compound; symmetry; method; ρλ product along the least favorable axis [×10⁻¹⁶ Ω m²]
Ir5TiSr4; P4/mmm; ML-r²SCAN; 33.2